crystal	symmetry	method	Abbe coefficient
BaSr(SO3)2	R-3	ML-r2SCAN shifted to the HSE06 gap	50.7
triclinic Ca₂CeThO₆	P1̄	ML-r2SCAN shifted to the HSE06 gap+SOC	28.8
triclinic C₄F₈N₂O₂S	P1̄	ML-r2SCAN+rVV10 shifted to the HSE06 gap	34.3
orthorhombic VOF₃ (vanadyl trifluoride)	Cmcm	ML-r2SCAN+rVV10 shifted to the HSE06 gap	23.0
monoclinic Rb₂PbY₂O₆	C2/m	ML-r2SCAN shifted to the HSE06 gap	21.6
C7H5BrTe2	P21/c	ML-r2SCAN+rVV10 shifted to the HSE06 gap	6.9
monoclinic Ca₁₁TiSnB₁₀O₃₀	C2/m	ML-r2SCAN shifted to the HSE06 gap	44.9
orthorhombic Cs₄CaCdBr₈	Pnma	ML-r2SCAN+rVV10 shifted to the HSE06 gap	33.1
Cs2InBi7Se7Br12	Pmmn	ML-r2SCAN+rVV10 shifted to the HSE06 gap	6.3
C12H24N2O2	P21/c	ML-r2SCAN+rVV10 shifted to the HSE06 gap	60.5
orthorhombic Na₂Zn₃S₄	Ibam	ML-r2SCAN shifted to the HSE06 gap	18.6
monoclinic PbTaO₃F	P2₁/c	ML-r2SCAN shifted to the HSE06 gap	27.5